Surrogate-model predictions

According to ML-r2SCAN, diffusing Si interstitials in the +2 charge state in Al2O3 (corundum) has a kinetic barrier to long-range diffusion of 2.66 eV.